Estimates, from a fitted model

For each compound: ML-estimated room-temperature thermal conductivity [W/(m K)]; ML-estimated hardness [gigapascals]; ML-estimated volume per atom [Å^3]; ML-estimated bulk modulus [gigapascals]
K5ErCl8 (potassium erbium chloride) | 1.11, 0.37, 30.4, 17
intermetallic Hf6Pt2.1Ni4.9 | 9.8, 9, 16.38, 170
KFe1.88Co0.12As2 (potassium iron cobalt arsenide) | 2.73, 3.5, 20.3, 42
LiTaS2 (lithium tantalum sulfide) | 7.4, 5.1, 15.42, 90
CaLu3Ga5SiO15 | 2.44, 12, 11.63, 160
Ba1 Ge1 Se6 Tl2 | 0.369, 1.7, 29.3, 26
Ce1 In1 O1 Se2 (P4/nmm, no. 129) | 1.10, 3.3, 22.1, 68
Rb2LiAlF6 (rubidium lithium aluminum fluoride) | 2.04, 2.1, 13.65, 45
CdSnS2 (cadmium tin sulfide) (Pnma, no. 62) | 1.15, 1.1, 23.2, 42
Ag2YLuF8 (silver yttrium lutetium fluoride) | 1.21, 2.3, 13.79, 80
In14Ir13 | 31.6, 3.7, 16.61, 180
CuMoH2Se5 | 1.87, 1.8, 20.9, 20
Li2 O6 S1 Zr1 | 3.14, 5.4, 10.81, 90
P63/mcm Nd3ZnBi5 | 7.9, 2.2, 28.4, 65
Lu3Fe5ZnO13 | 4.32, 10, 11.45, 170
Fe1.1Mn1.9Sn0.9Sb0.1 (iron manganese tin antimonide) | 4.67, 4.2, 14.76, 90